Machine-learning estimates for known or invented materials.

[ML-r²SCAN] GdIrSi3 (space group I4mm), (100) surface: workfunction = 4.24 eV
[ML-r²SCAN] MgZnAl4O8 (space group R-3m): formation energy = -3.04 eV atom⁻¹
[an ML model of the study of a defect (r²SCAN, against HSE06's band edges)] orthorhombic NdAlO3 (neodymium aluminate) (space group Pnma), Li interstitial (remark: further charges may be stable): mid-gap defect formation energy in the most favourable chemical-potential limit = 1.68 eV
[an ML model of the study of adsorption in HSE06 (starting from r²SCAN's structures)] tetragonal Pd7Se2Sn (space group I4/mmm), (103) surface: energy of sulfur adsorption with the Heyd–Scuseria–Ernzerhof (HSE06) functional = -1.02 eV